Estimated by a model fitted to DFT

1. α-quartz SiO2, Al in place of one Si atom next to interstitial C: ML-estimated HSE06 binding energy (positive if they attract) (Fermi level at the valence band's top) 1.58 eV
2. cassiterite (SnO2), Hf on Sn's site next to In on Sn's site: ML-predicted HSE06 binding energy (positive if they attract) (Hf_Sn(0) + In_Sn(0) → Hf_Sn–In_Sn(0)) 0.33 eV
3. diamond cubic Si [Fd-3m], W on the Si site paired with a Na interstitial: ML-estimated HSE06 binding energy with the Fermi level at mid-gap -0.03 eV
4. HfZrO4 [Pc], 1NN complex of the Hf_Zr substitutional defect with a single F interstitial, an ordered alloy: ML-HSE06 energy released by the reaction Hf_Zr(0) + F_i(0) → Hf_Zr–F_i(0) 0.11 eV
5. zinc-blende GaAs [F-43m], single Mg atom replacing Ga adjacent to Ga at a site normally held by As: ML-HSE06 complex binding energy, Ga_As(0) + Mg_Ga(-1) → Ga_As–Mg_Ga(-1) 0.36 eV
6. wurtzite GaN [P63mc], Mo on Ga's site next to Si on Ga's site: ML-HSE06 fixed-charge binding energy for Mo_Ga(0) + Si_Ga(+1) + e⁻ → Mo_Ga–Si_Ga(0) 0.17 eV
7. monoclinic HfO2, Nb at a Hf site paired with a C_i interstitial: ML-estimated HSE06 binding energy for all-neutral constituents 1.13 eV
8. β-Ga2O3, Cd on Ga's site next to interstitial Li: surrogate HSE06 binding energy (positive if they attract) (between neutral defects) 3.89 eV